ML estimates for known or invented materials

Crystal	Symmetry	Theory	Bulk modulus [GPa]
Sn₃Cu₈Fe₄GeSe₁₆	P1̄	ML-r²SCAN	57
C₁₂H₈Zn₂N₄Ge₃	P1	ML-r²SCAN+rVV10	20.3